Crystal	Theory	Remark	Predicted E_Tauc [eV]
glassy Ge37As8Se55	ML-r2SCAN with HSE06's shift	a learned potential made the glass; this method failed a lab check	1.24
amorphous Al37Si37Zr15B11 oxynitride with 47% N	ML-r2SCAN with HSE06's shift	a learned potential made the glass; this method failed a lab check	3.89
amorphous Al79P15Ca6 oxide	ML-r2SCAN with HSE06's shift	a learned potential made the glass; this method failed a lab check	6.07
amorphous Te71Y24N5 oxynitride with 55% N	ML-r2SCAN with HSE06's shift	a learned potential made the glass; this method failed a lab check	2.63
glassy Ge21As13Te66	ML-r2SCAN with HSE06's shift	a learned potential made the glass; this method failed a lab check	0.62
glassy Si0.8Bi0.11B0.09O0.76N0.76	ML-r2SCAN with HSE06's shift	a learned potential made the glass; this method failed a lab check	3.99
glassy 78HfO2-22Y2O3 (mol%)	ML-r2SCAN with HSE06's shift	a learned potential made the glass; this method failed a lab check	5.49
amorphous Ta45La31Ti24 oxide	ML-r2SCAN with HSE06's shift	a learned potential made the glass; this method failed a lab check	4.53
glassy Ge27Se59S14	ML-r2SCAN with HSE06's shift	a learned potential made the glass; this method failed a lab check	1.82
glassy 64Nb2O5-36B2O3 (mol%)	ML-r2SCAN with HSE06's shift	a learned potential made the glass; this method failed a lab check	4.28
glassy 38.9Ta2O5-34.7ZrO2-26.4HfO2 (mol%)	ML-r2SCAN with HSE06's shift	a learned potential made the glass; this method failed a lab check	4.78
glassy Si27As30S43	ML-r2SCAN with HSE06's shift	a learned potential made the glass; this method failed a lab check	2.09
glassy 89Al2O3·11La2O3	ML-r2SCAN with HSE06's shift	a learned potential made the glass; this method failed a lab check	6.29
glassy Al0.58Si0.42O1.374N0.224	ML-r2SCAN with HSE06's shift	a learned potential made the glass; this method failed a lab check	5.68
glassy Ge53Sb19Se28	ML-r2SCAN with HSE06's shift	a learned potential made the glass; this method failed a lab check	0.39
glassy Sb7Te29Se64	ML-r2SCAN with HSE06's shift	a learned potential made the glass; this method failed a lab check	0.85
glassy 45.7HfO2-40SiO2-10.9Al2O3-3.4La2O3 (mol%)	ML-r2SCAN with HSE06's shift	a learned potential made the glass; this method failed a lab check	6.01
amorphous Pb41Nb38Zr15Bi6 oxide	ML-r2SCAN with HSE06's shift	a learned potential made the glass; this method failed a lab check	3.69
amorphous Al48Si35Hf17 oxynitride with 20% N	ML-r2SCAN with HSE06's shift	a learned potential made the glass; this method failed a lab check	4.90
glassy 86.7ZrO2·8.3Lu2O3·2.8La2O3·2.2HfO2	ML-r2SCAN with HSE06's shift	a learned potential made the glass; this method failed a lab check	5.15
glassy Al45As29Sb16Te10	ML-r2SCAN with HSE06's shift	a learned potential made the glass; this method failed a lab check	1.32
glassy 72.4Ta2O5·27.6TeO2	ML-r2SCAN with HSE06's shift	a learned potential made the glass; this method failed a lab check	4.40
glassy 86.4HfO2·7.4Ta2O5·6.2Nb2O5	ML-r2SCAN with HSE06's shift	a learned potential made the glass; this method failed a lab check	4.52
glassy 66.7HfO2-30.8TiO2-2.6La2O3 (mol%)	ML-r2SCAN with HSE06's shift	a learned potential made the glass; this method failed a lab check	4.33